crystal	space group	system	functional	remark	result
melt-quenched amorphous aluminum silicon strontium oxynitride (Al0.42Si0.41Sr0.17O0.986N0.423)	-	-	ML-DFT-r2SCAN	a learned potential made the glass	formation energy per atom (ΔE_f) -2.49 eV atom⁻¹
amorphous Al66Si23Sr11 oxide	-	-	an ML model of a learned potential	-	mass density 2.93 g cm⁻³
monolayer bismuth oxybromide supported on chromium(110)	-	-	ML-r²SCAN+rVV10	-	rigid work of separation 0.90 J/m2
amorphous Mg39Te35Se26	-	-	ML-r²SCAN+rVV10	a learned potential made the glass	mass density 4.39 g cm⁻³
monoclinic lutetium orthoniobate	P2/c, No. 13	lutetium–niobium anti-site defect pair, charge: 0	ML-DFT-r2SCAN	-	site-exchange energy for two neighboring atoms 2.07 eV
SrGaUO5	C2/c	interstitial O, in the growth that favours it most	ML-r²SCAN with HSE06 band edges	further charges may be stable	defect formation energy E^f for a mid-gap Fermi level 1.53 eV
hexagonal scandium(III) nitride	P63mc, No. 186	interstitial N (N_i)	ML-r²SCAN with HSE06 band edges	further charges may be stable	E(+1/0) - E_VBM 0.97 eV
monolayer gallium telluride supported on ruthenium(10-10)	-	-	ML-r²SCAN+rVV10 with HSE06 band edges	this method failed a lab check	Schottky barrier height for electrons 0.83 eV
Pt(001) on Mo2C(101) (ζ-Fe2N structure)	-	-	ML-r²SCAN+rVV10	this method failed a lab check	ideal work of separation 4.55 J/m2
Ga2AsSb(110) contacted by Sc3In	-	-	ML-r²SCAN with HSE06 band edges	this method failed a lab check	Schottky barrier height for electrons -0.01 eV
orthorhombic Ba2SrTi3O9	Cmm2, No. 35	Ti vacancy (VTi)	ML-DFT-HSE06	further charges may be stable	E(0/-1) - E_VBM 1.11 eV
kesterite AZTS	-	Ag vacancy (VAg)	ML-DFT-HSE06	further charges may be stable	E(0/-1) - E_VBM 0.06 eV
YGe(010) deposited on aluminum phosphide (110), coincidence cell 2	-	-	ML-r²SCAN+rVV10 with HSE06 band edges	this method failed a lab check	Schottky barrier height for electrons 0.74 eV
cubic Cu3AuTeS	I213, No. 199	-	ML-DFT-r2SCAN	-	rigidity modulus 14.7 GPa
amorphous Si29Nb27Te26Hf18 oxide	-	-	ML-DFT-r2SCAN	a learned potential made the glass	low-frequency dielectric constant 13.1
cubic FeAuAgAl	F-43m, No. 216	-	ML-DFT-r2SCAN	-	formation enthalpy -0.03 eV atom⁻¹